ML estimates (not calculations)

compound, theory, unrelaxed work of separation [J/m²]
monolayer gallium selenide/vanadium(110), ML-r2SCAN+rVV10, 3.7
monolayer platinum ditelluride/arsenic(0001), ML-r2SCAN+rVV10, 0.3
monolayer gallium(II) sulfide/titanium(10-11), ML-r2SCAN+rVV10, 6.3
monolayer tin diselenide/vanadium disulfide, ML-r2SCAN+rVV10, 0.3
monolayer germanium monosulfide/osmium(10-10), ML-r2SCAN+rVV10, 3.5
monolayer germanium monosulfide/nickel disilicide (111), ML-r2SCAN+rVV10, 1.1
monolayer zirconium diselenide/zirconium silicon telluride, ML-r2SCAN+rVV10, 0.3
monolayer molybdenum diselenide/titanium diselenide, ML-r2SCAN+rVV10, 0.3
monolayer bismuth oxychloride/zirconium carbide (100), ML-r2SCAN+rVV10, 0.4
monolayer tin selenide/tantalum diselenide, ML-r2SCAN+rVV10, 0.4
monolayer bismuth telluride/tin(101), ML-r2SCAN+rVV10, 0.4
monolayer ZrSe3 on Ca2N, ML-r2SCAN+rVV10, 2.6